Learned estimates of DFT results for real and hypothetical materials (not first-principles results)

CsCuNiS2 (Cmme)
functional: ML-r2SCAN+rVV10
hole mass (along c): 4.0 m_e

Sc2Mg2Tb3 (Cmmm)
functional: ML-r2SCAN meta-GGA
reflectance (633 nm): 57.9 %

Bi4Sn3O12 (Pc)
functional: ML-r2SCAN shifted to the HSE06 gap + SOC
predicted onset above band gap: 0.136 eV

PtCuGa4 (P4/mmm)
functional: ML-r2SCAN meta-GGA
net moment: 0.000 μB/atom

Mg2WO6 (P42/mnm)
functional: ML-r2SCAN meta-GGA
refractive index: 2.14

Sr2Mg7Ta3IrO18 (I4mm)
functional: ML-r2SCAN meta-GGA
distance to the next conduction band of its spin: 0.05 eV

Ba2Sr3Sb4 (P21/c)
functional: ML-r2SCAN+rVV10
predicted least direct gap: 0.75 eV

La2GeO4Te (Pbcm)
functional: ML-r2SCAN shifted to the HSE06 gap
onset of direct absorption at 1 per μm: 2.86 eV